ZnxCd1−xSe (x = 0.4375)–InxGa1−xP (x = 0.9375) heterointerface, strained to InP (001) by ML-HSE06+SOC (remark: this method failed a lab check) → conduction band offset (In0.9375Ga0.0625P relative to Zn0.4375Cd0.5625Se) 0.07 eV
I7 In3 Pb1 Sn1 (P21/m) by ML-r2SCAN+rVV10 (remark: without LO-TO splitting) → ω_max(Γ) 132 1/cm